Values estimated by a neural network for known or invented materials (not first-principles results).

* Pmn21 WTe2(001) on P42/mnm MgSb2O6(100), fit 2: ML-r2SCAN+rVV10 with HSE06 band edges (remark: this method failed a lab check) n-type Schottky barrier -0.14 eV
* LaRu2(100) on top of ZnSb(100): ML-r2SCAN+rVV10 with HSE06 band edges (remark: this method failed a lab check) n-type Schottky barrier 0.51 eV
* MoN(11-20) on top of Sb2Te3(0001): ML-r2SCAN+rVV10 with HSE06 band edges (remark: this method failed a lab check) n-type Schottky barrier -0.29 eV
* Ru(10-11) on top of AlF3(01-12): ML-r2SCAN+rVV10 with HSE06 band edges (remark: this method failed a lab check) n-type Schottky barrier 2.80 eV
* P-3m1 ZrTe2(0001) on Pm-3m BaZrO3(100): ML-r2SCAN+rVV10 with HSE06 band edges (remark: this method failed a lab check) n-type Schottky barrier 3.31 eV
* Pt3Te4(0001) on top of Ge2Sb2Te5(0001): ML-r2SCAN+rVV10 with HSE06 band edges (remark: this method failed a lab check) n-type Schottky barrier 0.19 eV
* TiSi(001) on top of CdSnP2(101), coincidence cell 3: ML-r2SCAN+rVV10 with HSE06 band edges (remark: this method failed a lab check) n-type Schottky barrier 0.46 eV
* MoP(10-10) on top of BaF2(110): ML-r2SCAN+rVV10 with HSE06 band edges (remark: this method failed a lab check) n-type Schottky barrier 5.00 eV
* ZrSiSe(001) on top of YN(100): ML-r2SCAN+rVV10 with HSE06 band edges (remark: this method failed a lab check) n-type Schottky barrier 0.72 eV
* Fm-3m Pt(111) on Fm-3m BaSe(100): ML-r2SCAN+rVV10 with HSE06 band edges (remark: this method failed a lab check) n-type Schottky barrier 0.97 eV
* Cmce Ga(100) on I-4 ZnIn2Te4(100): ML-r2SCAN+rVV10 with HSE06 band edges (remark: this method failed a lab check) n-type Schottky barrier 0.74 eV
* P-6m2 LiPd(10-10) on R-3m KLaTe2(10-14), fit 2: ML-r2SCAN+rVV10 with HSE06 band edges (remark: this method failed a lab check) n-type Schottky barrier 0.68 eV
* NbPd3(101) on top of CaMg2N2(0001): ML-r2SCAN+rVV10 with HSE06 band edges (remark: this method failed a lab check) n-type Schottky barrier 1.51 eV
* Cs(110) on top of AlP(110): ML-r2SCAN+rVV10 with HSE06 band edges (remark: this method failed a lab check) n-type Schottky barrier 0.32 eV
* Fm-3m Pd(100) on P63/m Sr3GaN3(0001): ML-r2SCAN+rVV10 with HSE06 band edges (remark: this method failed a lab check) n-type Schottky barrier -0.13 eV
* Cd(0001) on top of ScAlO3(110): ML-r2SCAN+rVV10 with HSE06 band edges (remark: this method failed a lab check) n-type Schottky barrier 2.47 eV
* TaN(10-10) [P-62m] on top of Ge4As2Te7(0001): ML-r2SCAN+rVV10 with HSE06 band edges (remark: this method failed a lab check) n-type Schottky barrier 0.00 eV
* NiAl(111) on top of NaTmS2(0001): ML-r2SCAN+rVV10 with HSE06 band edges (remark: this method failed a lab check; 4f levels left out) n-type Schottky barrier 1.07 eV
* Pt(100) on top of CuPN2(100): ML-r2SCAN+rVV10 with HSE06 band edges (remark: this method failed a lab check) n-type Schottky barrier 2.21 eV
* C2/m Nb6C5(11-1) on P63mc GaN(0001)B, fit 2: ML-r2SCAN+rVV10 with HSE06 band edges (remark: this method failed a lab check) n-type Schottky barrier 0.76 eV
* P63/mmc Ta2GaC(0001) on Fm-3m NiO(100): ML-r2SCAN+rVV10 with HSE06 band edges (remark: this method failed a lab check) n-type Schottky barrier 2.32 eV
* C2/m TaSb2(001) on I41/amd GdVO4(100): ML-r2SCAN+rVV10 with HSE06 band edges (remark: this method failed a lab check; 4f levels left out) n-type Schottky barrier 0.41 eV
* P63/mmc PtSb(10-10) on Ibam Ba2ZnSb2(011): ML-r2SCAN+rVV10 with HSE06 band edges (remark: this method failed a lab check) n-type Schottky barrier 0.46 eV
* P63/mmc Hf(10-10) on P-1 In4Sn3O12(001): ML-r2SCAN+rVV10 with HSE06 band edges (remark: this method failed a lab check) n-type Schottky barrier -0.76 eV
* Sn(110) on top of TlInTe2(100), coincidence cell 3: ML-r2SCAN+rVV10 with HSE06 band edges (remark: this method failed a lab check) n-type Schottky barrier 0.16 eV
* CoSi(100) on top of triclinic HfZrO4(001) [baddeleyite (001)], coincidence cell 2: ML-r2SCAN+rVV10 with HSE06 band edges (remark: this method failed a lab check) n-type Schottky barrier 1.45 eV
* LaNi2(110) on top of Y3Al5O12(110): ML-r2SCAN+rVV10 with HSE06 band edges (remark: this method failed a lab check) n-type Schottky barrier 1.57 eV
* LaCu2(0001) on top of Sr2TiO4(001): ML-r2SCAN+rVV10 with HSE06 band edges (remark: this method failed a lab check) n-type Schottky barrier 0.16 eV
* Pm-3m HoHg(110) on R-3 ZnGeO3(0001): ML-r2SCAN+rVV10 with HSE06 band edges (remark: this method failed a lab check; 4f levels left out) n-type Schottky barrier 0.04 eV
* FeCo(110) on top of Sr3Sn2O7(001), coincidence cell 2: ML-r2SCAN+rVV10 with HSE06 band edges (remark: this method failed a lab check) n-type Schottky barrier 0.51 eV
* Ni3C(01-12) on top of AlAs(110): ML-r2SCAN+rVV10 with HSE06 band edges (remark: this method failed a lab check) n-type Schottky barrier 0.95 eV
* La10Si8O3(10-10) on top of AgAlSe2(103): ML-r2SCAN+rVV10 with HSE06 band edges (remark: this method failed a lab check) n-type Schottky barrier 0.54 eV